# Predictions of a model fitted to DFT for known or invented materials (not first-principles results)

Calculations on MoCr2Pd8 [R-3] with ML-r²SCAN yield a max. atomic moment of 3.27 μ_B.

Calculations on CaHf(NO4)2 [P-3] with ML-r²SCAN shifted to the HSE06 gap yield a no(589 nm) of 1.73.